Compound  Space group  Method  Maximum magnetic moment on an individual atom [μB]
Hf5Ni20Rh2Au3  F-43m  ML-DFT-r2SCAN  0.49